ML-r2SCAN gives AgAu4Sb (Cmmm, no. 65) a ħω_p (intraband, unscreened) of 6.8 eV.
ML-r2SCAN predicts that Sr2Rh4B (I4/mmm, no. 139) has a ħω_p (intraband, unscreened) of 4.2 eV.
ML-r2SCAN+U predicts that La9In3O2 (P-3m1, no. 164) has a ħω_p (intraband, unscreened) of 2.7 eV.
ML-r2SCAN predicts that Cr2FeIr3 (Cmmm, no. 65) has a ħω_p (intraband, unscreened) of 4.4 eV.
ML-r2SCAN gives Sr6Y4Al7Zn3 (P1, no. 1) a ħω_p (intraband, unscreened) of 1.9 eV.
ML-r2SCAN predicts that ScPdCuGa (F-43m, no. 216) has a ħω_p (intraband, unscreened) of 5.2 eV.
ML-r2SCAN gives Ta2TiIn2O6 (Imm2, no. 44) a ħω_p (intraband, unscreened) of 3.4 eV.
ML-r2SCAN predicts that SrGa3Si (I4mm) has a ħω_p (intraband, unscreened) of 5.3 eV.